Machine-learning estimates, not calculations

A molybdenum dopant on a zirconium site paired with a titanium dopant on a zirconium site (Mo_Zr–Ti_Zr) in monoclinic ZrO2 was studied in estimated HSE, where its pair binding energy for Mo_Zr⁰ + Ti_Zr⁻ → (Mo_Zr-Ti_Zr)⁻ (positive = bound) equals 0.07 eV.
Within estimated HSE, Ta on Hf's site next to W on Hf's site in monoclinic HfO2 (space group P21/c) (remark: shallow levels aren't counted) is found to have a (3+/2+) defect level above the top of the valence band of 2.63 eV.
Within estimated HSE, P on Ce's site next to interstitial Mn in ceria (CeO2) (space group Fm-3m) (remark: shallow levels aren't counted) is found to have a (+/0) defect level above the top of the valence band of 2.71 eV.
A carbon dopant on an oxygen site paired with a zinc dopant on a zirconium site (C_O–Zn_Zr) in monoclinic Hf1 O4 Zr1 (space group Pc) (an ordered alloy) was studied in ML-predicted HSE, where its pair binding energy for C_O²⁺ + Zn_Zr²⁻ → (C_O-Zn_Zr)⁰ (positive = bound) equals 2.26 eV.
Within ML-HSE, Hf on Al's site next to Sn on Al's site in wurtzite AlN (space group P63mc) is found to have a pair binding energy for Hf_Al⁻ + Sn_Al⁻ → (Hf_Al-Sn_Al)²⁻ (positive = bound) of 1.27 eV.
Within estimated HSE, substitutional bismuth paired with substitutional tellurium (Bi_Ge–Te_Ge) in diamond-cubic Ge (space group Fd-3m) (remark: shallow levels aren't counted) is found to have a (3+/+) defect level above the top of the valence band of 0.24 eV.
A rhenium dopant on an indium site paired with an interstitial sodium atom (Re_In–Na_i) in bixbyite In2O3 was studied in surrogate HSE, where its pair binding energy for EF at midgap (positive = bound) equals -1.07 eV.
A vacant oxygen site paired with an interstitial nickel atom (Va_O–Ni_i) in wurtzite ZnO was studied in ML-estimated HSE (remark: shallow levels aren't counted), where its (4+/3+) defect level above the top of the valence band equals 0.1 eV.